* MgMnGa₂S₅(10-10) slab (P6₃/m, #176): ML-r2SCAN valence band maximum below the vacuum level 5.7 eV
* AlCoZn₁₁ (P-3, #147): ML-r2SCAN plasma frequency 4.5 eV
* F-43m InP(110) on P-31m BaSb2O6(10-11): ML-r2SCAN+rVV10 with HSE06 band edges valence band offset E_v(film) − E_v(substrate) 3.2 eV
* melt-quenched amorphous Zn-doped B₂O₃ (8 cation % Zn): ML-r2SCAN with HSE06's shift (remark: a learned potential made the glass; this method failed a lab check) predicted optical band gap (Tauc) 7.1 eV
* Y₈SnRu₇Rh₂ (P4mm, #99): ML-r2SCAN plasma frequency 4.4 eV
* amorphous SiO2/HfO2 with an oxide layer of 50% Ba and 50% Ho: ML-r2SCAN (remark: a learned potential made the glass; this method failed a lab check; the HfO2 is largely crystalline) ΔV_T -0.92 V
* DyRhGe(100) slab (Pnma, #62): ML-r2SCAN E_vac − E_F 2.7 eV
* ZnBe₁₅O₁₆ (P3m1, #156): ML-r2SCAN predicted band gap E_g 6.4 eV
* Ga2Si2O7 (P21/c), Ga on Si's site: ML-HSE06 (remark: further charges may be stable) charge-state transition level (+/0) referenced to the VBM 0.5 eV
* Na₃Li₃In₄O₉ (R3m, #160): ML-HSE06 ε_s 12
* MgV₂O₆ (001) [C2/m]/Sr₄As₂O (001) [I4/mmm] junction: ML-r2SCAN+rVV10 with HSE06 band edges valence band offset E_v(film) − E_v(substrate) -3.4 eV
* ordered Ba₁.₇₅Sr₀.₂₅CaP₂ (Ibam, #72), Ca self-interstitial: ML-r2SCAN+rVV10 with HSE06 band edges (remark: further charges may be stable) charge-state transition level (+/0) referenced to the VBM 1.6 eV
* CaYB12 (Fm-3m): ML-PBEsol bulk resistivity at room temperature 10 μΩ·cm
* Ta2NbBeB5 (Amm2): ML-r2SCAN bulk resistivity at room temperature 11 μΩ·cm
* BiPd4Te7 (R3): ML-r2SCAN plasma frequency 3.0 eV
* SrMg₂Bi₂ (10-11) [P-3m1]/Si (110) [Fd-3m] junction, fit 3: ML-r2SCAN+rVV10 with HSE06 band edges valence band offset E_v(film) − E_v(substrate) 0.5 eV